A fitted model's guesses for known or invented materials (not calculations)

| Compound | Space group | Method | ion-clamped dielectric constant |
|---|---|---|---|
| BaZr(BO3)2 | R-3c | ML-r2SCAN and r2SCAN+rVV10 | 3.25 |